Machine-learning estimates, not calculations

{"formula": "tetragonal titanium trialuminide (001) on hexagonal tungsten carbide (112̄0)", "xc": "estimated r²SCAN+rVV10", "work of separation W_sep [J m-2]": 4.48}
{"formula": "tetragonal silver orthosilicate (110) on orthorhombic beryllium silicon nitride (010)", "xc": "estimated r²SCAN+rVV10", "work of separation W_sep [J m-2]": 1.91}
{"formula": "beryllium(0001)/magnesium aluminate (001) (spinel structure)", "xc": "estimated r²SCAN+rVV10", "remark": "this method failed a lab check: a work of adhesion's change between two substrates", "work of separation W_sep [J m-2]": 0.65}
{"formula": "cubic Mg₃NF₃(100) on cubic SnF₃(100)", "xc": "estimated r²SCAN+rVV10", "work of separation W_sep [J m-2]": 0.77}
{"formula": "cubic TiIr₃(100) on rhombohedral arsenic(0001)", "xc": "estimated r²SCAN+rVV10", "work of separation W_sep [J m-2]": 2.47}
{"formula": "cubic ScPt(111) on orthorhombic nickel germanide (101)", "xc": "estimated r²SCAN+rVV10", "work of separation W_sep [J m-2]": 2.86}
{"formula": "antiperovskite Ti₃InN(111) on bcc vanadium(110)", "xc": "estimated r²SCAN+rVV10", "work of separation W_sep [J m-2]": 4.69}
{"formula": "P-3m1 PtSe2(0001) on P63/mmc Ta2GaC(0001)", "xc": "estimated r²SCAN+rVV10", "work of separation W_sep [J m-2]": 2.42}
{"formula": "bcc molybdenum(100) on tetragonal molybdenum dioxide (001)", "xc": "estimated r²SCAN+rVV10", "work of separation W_sep [J m-2]": 3.48}
{"formula": "MAX-phase Ti₂GaN(0001) on cubic magnesium germanide (110)", "xc": "estimated r²SCAN+rVV10", "remark": "this method failed a lab check: work of separation", "work of separation W_sep [J m-2]": 2.79}
{"formula": "cubic nickel monoaluminide (110) on cubic calcium(110)", "xc": "estimated r²SCAN+rVV10", "work of separation W_sep [J m-2]": 1.77}
{"formula": "C15 YNi₂(111) on fcc gold(100)", "xc": "estimated r²SCAN+rVV10", "work of separation W_sep [J m-2]": 3.31}